Learned estimates of DFT results (not calculations):

Crystal, Symmetry, Functional, Hole mass [m_e]
hafnium pyrophosphate, Pa3̄, ML-r²SCAN, 6.5
Bi₂Mg₈O₁₁, P2₁, ML-r²SCAN+U, 1.43